Surrogate-model predictions for materials that may not exist.

C8H8O3 (P2_1/m) by ML-r2SCAN+rVV10 shifted to the HSE06 gap → onset of direct absorption at 10 per μm 4.50 eV
Ta6La16SbSe2O37 (R3c) by ML-r2SCAN+rVV10 shifted to the HSE06 gap → onset of direct absorption at 10 per μm 1.95 eV